Surrogate-model predictions

tetragonal InGaAs2(001) [zincblende (100)]/hexagonal YCuO2(11-22) interface | ML-estimated r2SCAN+rVV10 | work of separation: 1.06 J/m²
Tl(0001) on SnO2(101) (rutile structure) | ML-estimated r2SCAN+rVV10 (remark: this method failed a lab check: a work of adhesion's change between two substrates) | work of separation: 1.13 J/m²
cubic Si(111)/rhombohedral SbI3(0001) interface | ML-estimated r2SCAN+rVV10 | work of separation: 0.99 J/m²
Pm-3m SmRh(111) on C2/m In2Ge2O7(010) | ML-estimated r2SCAN+rVV10 (remark: this method failed a lab check: work of separation) | work of separation: 3.17 J/m²
Fm-3m Co2FeAl(111) on P6/mmm HfB2(11-20) | ML-estimated r2SCAN+rVV10 | work of separation: 4.4 J/m²
trigonal BaMg2P2(0001)/rhombohedral Bi2Se3(0001) interface | ML-estimated r2SCAN+rVV10 | work of separation: 0.63 J/m²
tetragonal Sn(110)/hexagonal YCuO2(10-10) interface | ML-estimated r2SCAN+rVV10 (remark: this method failed a lab check: work of separation) | work of separation: 0.74 J/m²
cubic VN(100)/cubic BaMoO3(110) interface | ML-estimated r2SCAN+rVV10 | work of separation: 1.23 J/m²